Q: What does ML-HSE06 on a learned potential's paths give for interstitial sulfur ($\mathrm{S_{i}}$) diffusion in Tl$_3$Au$_5$S$_4$ (space group R$\bar{3}$m) (path: the easiest)?
A: The migration energy is 0.7 eV.